Machine-learning estimates, not calculations

| Compound | Theory | Remark | Work of interfacial separation [J/m^2] |
|---|---|---|---|
| AlB2-type YSi₂(101̄1) on Sr(101̄0) | ML-predicted r2SCAN+rVV10 | - | 1.42 |
| YB₆(110) on Pt₃Ge(112) | ML-predicted r2SCAN+rVV10 | - | 3.5 |
| Pbcn Mo2C(010) on Fm-3m ScSe(100) | ML-predicted r2SCAN+rVV10 | - | 2.31 |
| Ni₂B(110) on Nb₃Se₄(101̄0) | ML-predicted r2SCAN+rVV10 | - | 2.07 |
| FeAl₆(001) on YGa₂(0001) | ML-predicted r2SCAN+rVV10 | - | 2.53 |
| Fm-3m LaH2(111) on R-3m Th3N4(0001) | ML-predicted r2SCAN+rVV10 | this method failed a lab check: work of separation | 2.03 |
| P-6m2 MoC(11-20) on P-6m2 ZrTe(10-10) | ML-predicted r2SCAN+rVV10 | - | 1.28 |
| CoSi₂(110) on Ti₂GaC(101̄0) | ML-predicted r2SCAN+rVV10 | - | 2.15 |